Machine-learning estimates, not calculations

- wurtzite AlN, substitutional Zn impurity at the Al site next to an interstitial K atom: ML-predicted HSE06 (remark: shallow levels aren't counted) (+1/0) CTL above the VBM 0.39 eV
- wurtzite GaN, interstitial F atom next to an interstitial Ni atom: surrogate HSE06 (remark: shallow levels aren't counted) (+1/0) CTL above the VBM 1.3 eV
- low quartz (SiO$_2$), substitutional Cd impurity at the Si site next to a vacant Si site: ML-HSE06 (remark: shallow levels aren't counted) (+2/+1) CTL above the VBM 0.2 eV
- diamond (C), Se at a substitutional site next to an interstitial K atom: ML-predicted HSE06 (remark: shallow levels aren't counted) (+1/0) CTL above the VBM 4.74 eV